Surrogate-model predictions

formula & functional & ideal work of separation [J m-2] \\
\hline
potassium tetrachloroplatinate (100) deposited on Cs$_2$Se$_3$(110) & ML-predicted r2SCAN+rVV10 & 0.38 \\